Values estimated by a neural network for real and hypothetical materials:

Within ML-DFT (r2SCAN), amorphous SiO2-La2O3-Al2O3 (24.1 mol% La2O3 and 17.7 mol% Al2O3, balance SiO2) (remark: a learned potential made the glass) is found to have a formation energy per atom of -3.28 eV/atom.

Within ML-r2SCAN+rVV10, a cubic LaPd3(111)/trigonal CdAs2O6(10-10) stack (remark: this method failed a lab check) is found to have an ideal work of separation of 2.40 J m-2.

Ti2Pd3 deposited on α-Ga2O3(0001) was studied in ML-r2SCAN with HSE06 band edges (remark: this method failed a lab check), where its barrier height ΦBn equals 0.27 eV.

the Zn0.4375Cd0.5625Se/In0.375Al0.3125Ga0.3125As interface on a (110) Ge substrate was studied in ML-HSE06 + SOC (remark: this method failed a lab check), where its Ev(Zn0.4375Cd0.5625Se) - Ev(In0.375Al0.3125Ga0.3125As) equals -0.73 eV.

the monoclinic Hg1 K1 O1 (3 1 -1) surface in C2/m, no. 12 (from the bulk band edges) was studied in ML-hybrid DFT (HSE06), where its ionization potential (IP) equals 4.52 eV.

Within ML-DFT (r2SCAN), tetragonal B2 N2 P1 Rh1 Th2 in P-4m2, no. 115 is found to have a plasma energy of 3.74 eV.

Within ML-DFT (r2SCAN), monoclinic I3 K1 Zn1 in C2/m, no. 12 is found to have an average electron effective mass of 0.48 m_0.

monoclinic Na9 O18 Rh1 Si6 in Pc, no. 7 was studied in ML-r2SCAN+rVV10, where its bulk modulus equals 78 GPa.